Estimated by a model fitted to DFT

Calculations on cubic Co2FeAl(110) on cubic TmAu(110) with estimated r2SCAN+rVV10 yield a W_sep of 3.06 J/m^2. Calculations on P-6m2 TaN(11-20) on C2/c LuNbO4(110) with estimated r2SCAN+rVV10 (remark: this method failed a lab check: work of separation) yield a W_sep of 1.94 J/m^2. With estimated r2SCAN+rVV10, we obtain for Pnma Sr2Sn(101) on R-3m NaYS2(0001) a W_sep of 0.84 J/m^2. Calculations on tantalum nitride (11-20) [P-62m] on tetragonal tin(IV) fluoride (001) with estimated r2SCAN+rVV10 (remark: this method failed a lab check: work of separation) yield a W_sep of 0.32 J/m^2. Calculations on Pm-3m ThRh3(100) on Fm-3m VN(100) with estimated r2SCAN+rVV10 yield a W_sep of 3.64 J/m^2. Calculations on cubic lithium chloride (100) on rhombohedral Ge4As2Te7(0001) with estimated r2SCAN+rVV10 yield a W_sep of 0.26 J/m^2. With estimated r2SCAN+rVV10, we obtain for hexagonal Pt2Ge(10-10) on cubic SrPd2(100) a W_sep of 2.76 J/m^2. Calculations on Fe(110) on Ta2O5(111) (B-type pentoxide structure) with estimated r2SCAN+rVV10 (remark: this method failed a lab check: a work of adhesion's change between two substrates) yield a W_sep of 1.55 J/m^2. Calculations on cubic sodium(100) on cubic magnesium aluminate (100) with estimated r2SCAN+rVV10 (remark: this method failed a lab check: work of separation) yield a W_sep of 1.6 J/m^2. With estimated r2SCAN+rVV10, we obtain for tetragonal niobium arsenide (001) on cubic indium monotelluride (100) a W_sep of 2.61 J/m^2. Calculations on cubic aluminum(100) on cubic niobium(110) with estimated r2SCAN+rVV10 yield a W_sep of 4.09 J/m^2. With estimated r2SCAN+rVV10, we obtain for cubic niobium carbide (100) on cubic calcium selenide (100) (remark: this method failed a lab check: work of separation) a W_sep of 0.56 J/m^2. Calculations on rhodium(111) on top of dimolybdenum nitride (100) (anti-anatase structure) with estimated r2SCAN+rVV10 (remark: this method has passed no lab check, and failed one on pairs that react) yield a W_sep of 4.19 J/m^2. With estimated r2SCAN+rVV10, we obtain for tantalum nitride (11-20) [P-6m2] on tetragonal Nb3Si2(100) a W_sep of 3.72 J/m^2. Calculations on monoclinic niobium diarsenide (20-1) on tetragonal iron platinum (101) with estimated r2SCAN+rVV10 yield a W_sep of 2.65 J/m^2. With estimated r2SCAN+rVV10, we obtain for cubic praseodymium hexaboride (111) on hexagonal cobalt(0001) a W_sep of 2.93 J/m^2.